an ML model of a learned potential gives amorphous Re33Al30Si27Ti10 oxide a mass density (ρ) of 3.43 g/cm3.

ML-HSE06+SOC gives the Al0.125Ga0.875As/In0.125Ga0.875As0.75Sb0.25 heterojunction, pseudomorphic on InP(001) (remark: this method failed a lab check) a barrier height for electrons going from Al0.125Ga0.875As to In0.125Ga0.875As0.75Sb0.25 of -0.10 eV.

ML-r2SCAN meta-GGA gives RhTaO4 [Pnc2] a m_e* of 1.55 m_0.

ML-r²SCAN+rVV10 with HSE06 band edges predicts that lanthanum chromite (100) on top of tantalum pentoxide (110) has a barrier height for holes going from LaCrO3 to Ta2O5 of 0.94 eV.

an ML model of a dielectric-dependent hybrid+SOC gives the KNb0.75Sb0.25O3/potassium tantalate heterojunction, pseudomorphic on PbZr0.25Ti0.75O3(001) (remark: this method failed a lab check) a barrier height for holes going from KNb0.75Sb0.25O3 to KTaO3 of -0.04 eV.

ML-r2SCAN meta-GGA predicts that TiVSe3 [R-3, rhombohedral] has a plasma energy of 0.42 eV.

ML-r²SCAN+rVV10 predicts that the 1L-GeSe/rhenium(0001) interface has an unrelaxed work of adhesion of 2.69 J/m².

ML-r2SCAN meta-GGA gives amorphous Ge64Ca36 oxynitride with 28% N (remark: a learned potential made the glass) an estimated energy gap including band tails of 2.90 eV.

ML-RPBE predicts that the (010) facet of RaPdO2 [Cmcm, orthorhombic] has an adsorption energy of atomic hydrogen at the GGA-RPBE level of 0.01 eV.

ML-r2SCAN meta-GGA predicts that vanadium phosphide/boron phosphide (001) has an interfacial energy of 1.88 J/m².

ML-r2SCAN meta-GGA predicts that FeGaO3 [Pnma] has an optical dielectric constant calculated with r2SCAN of 5.57.

ML-r2SCAN meta-GGA predicts that the (100) facet of ScHfRhPt [F-43m, cubic] has a workfunction of 4.14 eV.